formula; space group; theory; remark; result
SrInIO6; P-31c, trigonal; ML-r2SCAN meta-GGA; -; hole mass 8.6 m_e
amorphous Ga–Ta–O–N (21.2 at.% Ga, 15.4 at.% Ta, 49.4 at.% O and 13.9 at.% N); -; ML-r2SCAN meta-GGA; a learned potential made the glass; predicted gap with tail states 2.90 eV
SnP3(01-12) slab; R-3m, rhombohedral; ML-r2SCAN meta-GGA; -; surface energy 0.39 J/m²
LaY2Cu6; P6/mmm, hexagonal; ML-r2SCAN meta-GGA; -; predicted band gap 0.00 eV